crystal & space group & system & theory & work function [eV] \\
\hline
Cu6AgSn & P-6m2 & (0001) surface & ML-RPBE & 4.42 \\
LaBi2Sb & P4/mmm & (1 0 2) surface plane & ML-r2SCAN+rVV10 & 3.83 \\
ZnRhGe & Pnma & (2 1 0) surface plane & ML-r2SCAN+rVV10 & 4.65 \\
WTa2 & Pmmn & (0 0 1) surface plane & ML-r2SCAN meta-GGA & 4.82 \\
RbHf3ZrN5 & R3m & (0001) surface plane & ML-r2SCAN meta-GGA & 2.46 \\
TaZr2Ge & P42/n & (1 0 0) surface plane & ML-r2SCAN meta-GGA & 3.59 \\
La5Te4Pd & Immm & (103) surface & ML-r2SCAN+rVV10 & 2.93 \\
ZrMoAl2 & P4/mmm & (111) surface & ML-r2SCAN meta-GGA & 4.34 \\
Ca3Ta4Zn2In3Ga8 & P-42m & (1 1 0) surface plane & ML-r2SCAN meta-GGA & 3.85 \\
Sr12PbW2O17 & P3m1 & (0001) surface plane & ML-GGA-PBEsol & 3.34 \\
YbAuBi2 & P4/nmm & (1 1 1) surface plane & ML-r2SCAN+rVV10 & 4.09 \\
Sc6MnNi & Pmc21 & (0 0 1) surface plane & ML-r2SCAN meta-GGA & 3.08 \\